Surrogate-model predictions for materials that may not exist:

[ML-HSE06 + spin-orbit coupling] In₀.₇₅Al₀.₁₈₇₅Ga₀.₀₆₂₅As/Ga₀.₁₂₅In₀.₈₇₅P on a (001) GaSb substrate (remark: this method failed a lab check): Ev(In₀.₇₅Al₀.₁₈₇₅Ga₀.₀₆₂₅As) - Ev(In₀.₈₇₅Ga₀.₁₂₅P) = 0.15 eV
[ML-HSE06 + spin-orbit coupling] AlSb/In₀.₆₈₇₅Ga₀.₃₁₂₅As₀.₆₈₇₅P₀.₃₁₂₅ on a (001) Al₀.₈₇₅Ga₀.₁₂₅Sb substrate (remark: this method failed a lab check): Ev(AlSb) - Ev(In₀.₆₈₇₅Ga₀.₃₁₂₅As₀.₆₈₇₅P₀.₃₁₂₅) = 0.03 eV
[ML-HSE06 + spin-orbit coupling] In0.8125Ga0.1875As/In0.75Al0.25As0.6875P0.3125 on In0.9375Ga0.0625As(110) (remark: this method failed a lab check): Ev(In₀.₈₁₂₅Ga₀.₁₈₇₅As) - Ev(In₀.₇₅Al₀.₂₅As₀.₆₈₇₅P₀.₃₁₂₅) = 0.17 eV
[ML-HSE06 + spin-orbit coupling] ZnSe/Ga₀.₀₆₂₅In₀.₉₃₇₅As on a (001) InSb substrate (remark: this method failed a lab check): Ev(ZnSe) - Ev(In₀.₉₃₇₅Ga₀.₀₆₂₅As) = -0.45 eV